Estimates for ideal, clean interfaces

ML-predicted r²SCAN+rVV10 run on cubic Laves phase YRh2(110)/orthorhombic Ba2ZnBi2(011) junction (remark: this method failed a lab check: work of separation) finished: work of separation per unit area = 1.99 J/m2
ML-predicted r²SCAN+rVV10 run on tetragonal Ta2Ni(211)/cubic GaP(100) junction (remark: this method failed a lab check: work of separation) finished: work of separation per unit area = 3.58 J/m2
ML-predicted r²SCAN+rVV10 run on C2221 Y3TaO7(110) on Fm-3m CeO2(111) finished: work of separation per unit area = 2.39 J/m2
ML-predicted r²SCAN+rVV10 run on hexagonal Sr(10-10)/cubic TiC(100) junction finished: work of separation per unit area = 1.51 J/m2
ML-predicted r²SCAN+rVV10 run on Fm-3m LaTe(100) on Fm-3m NiSi2(111) finished: work of separation per unit area = 1.81 J/m2
ML-predicted r²SCAN+rVV10 run on tetragonal YSi2(001)/tetragonal V8N(110) junction finished: work of separation per unit area = 3.71 J/m2
ML-predicted r²SCAN+rVV10 run on body-centered cubic Nb(110)/cubic BaO(100) junction (remark: this method failed a lab check: work of separation) finished: work of separation per unit area = 1.38 J/m2
ML-predicted r²SCAN+rVV10 run on Pm-3m AuZn(100) on P-4m2 InGaP2(100) [zincblende (110)] (remark: this method failed a lab check: work of separation) finished: work of separation per unit area = 1.48 J/m2